These calculated values have been blurred a little, so none is exact

- wurtzite GaN (P63mc), Zn on Ga's site next to interstitial F: approximate HSE (remark: Zn_Ga–F_i(+1) can rearrange into a lower defect; Zn_Ga–F_i can rearrange into a lower defect; F_i can rearrange into a lower defect) E_b for Zn_{Ga}⁰ + Fᵢ⁺ → (Zn_{Ga}–Fᵢ)⁺ (positive = bound) 0.98 eV
- monoclinic HfO2 (P21/c), Lu on Hf's site next to N on O's site: approximate HSE (remark: the host may rearrange around Lu_Hf–N_O(+2); the host may rearrange around Lu_Hf–N_O(+1)) ε(2+/+) − E_v 1.61 eV
- anatase TiO2 (I41/amd), vacancy of O next to a vacancy of O: approximate HSE (remark: the host may rearrange around v_O–v_O(+3); at or just beyond a band edge in HSE06) ε(4+/3+) − E_v 3.54 eV
- wurtzite BeO (P63mc), O vacancy: approximate HSE ε(+/0) − E_v 3.95 eV